Ga8Mn4Th (space group I4/mmm) | ML-r2SCAN | resistivity × MFP along the best axis 19.0 ×10⁻¹⁶ Ω m²